These notes report only estimates from a machine-learned model of what the named methods would give, not calculations or measurements. Some random noise has been added.

With surrogate r2SCAN, the relaxed separation energy per unit area for the W(110)-on-La2SiO5(-101) (X1 oxyorthosilicate structure) interface carrying O at 3.5 atoms per nm² (remark: not checked against measurements) is 0.84 J/m².
For the interfacial work of separation (both surfaces relaxed, impurity retained by the one that binds it more strongly) of the Cd(0001)/scheelite-type BaWO4(001) stack with an amount of O equivalent to 0.20 ML between the layers (remark: not checked against measurements), surrogate r2SCAN yields about 0.19 J/m2.
This section concerns the interface between Tl(0001) and SiO2(001) (α-cristobalite structure) containing 0.92 ML of Ti (remark: not checked against measurements), whose relaxed work of separation (impurity left on the energetically preferred surface) in surrogate r2SCAN is 1.7 J/m².
Applied to TiN(001) on TiSi-ended Mn5Si3-type Ti5Si3(0001) with 13.2 atoms of O per square nanometre between them (remark: this method has passed no lab check, and failed one on pairs that react), surrogate r2SCAN+rVV10 gives the separation energy per unit area (after relaxation, impurity kept on the side that minimizes the energy) as about 1.1 J/m2.
The table lists the surrogate r2SCAN+rVV10 relaxed separation work (lower of the values for leaving the impurity on the film or on the substrate) for Sb(0001) deposited over 13.3 S atoms per square nanometre on A-type sesquioxide-type La2O3(0001) (remark: this method failed a lab check: a work of adhesion's change between two substrates) as 0.4 J/m².
Method: surrogate r2SCAN; property: relaxed separation work; structure: In(101)/Al-ended 211 MAX-type Ti2AlN(0001) with S at a coverage of 1.29 ML between film and substrate (remark: not checked against measurements); value: about 1.2 J/m².
In the case of TiN(001) bonded to rhenium diboride-type ReB2(11-20) with 1.3e15 O atoms per square centimetre in between (remark: not checked against measurements), the relaxed interfacial work of separation from surrogate r2SCAN is about 1.7 J/m2.
Turning to Au(001)/SnO2(100) (rutile structure) with 9.9 atoms of S per square nanometre between film and substrate (remark: this method failed a lab check: a work of adhesion's change between two substrates), the surrogate r2SCAN+rVV10 relaxed separation energy per unit area amounts to 0.4 J/m2.
The predicted relaxed work of separation (impurity left on the energetically preferred surface) for a film of Ag(111) on α-cristobalite-type SiO2(101) with Cl at a coverage of 1/2 ML at the interface (remark: not checked against measurements), using surrogate r2SCAN, is 0.17 J/m2.
Within surrogate r2SCAN+rVV10, the relaxed interfacial work of separation for Mo(110) in contact with Mo2C(101) (ζ-Fe2N structure) across an interface containing Ti at an areal density of 13.0 nm^-2 (remark: this method has passed no lab check, and failed one on pairs that react) comes to about 4.9 J/m2.
With surrogate r2SCAN, the relaxed separation work for a layer of Pt(111) on a substrate of B-ended aluminium diboride-type TiB2(0001) with 1.8 atoms/nm² of C sandwiched between them (remark: not checked against measurements) is 2.7 J/m2.
The value we adopt for the surrogate r2SCAN relaxed work of adhesion of Na(110)/SrF2(111) (fluorite structure) with 5.6e14 Cl atoms per square centimetre between film and substrate (remark: not checked against measurements) is 0.7 J/m2.
Note that the surrogate r2SCAN+rVV10 relaxed adhesion energy (work per area to split the interface, minimized over which surface keeps the impurity) for the CuPd(110)/WO3(010) (monoclinic tungsten trioxide structure) boundary decorated with 1.3e15 atoms/cm² of Al (remark: this method failed a lab check: a work of adhesion's change between two substrates) is about 2.03 J/m².
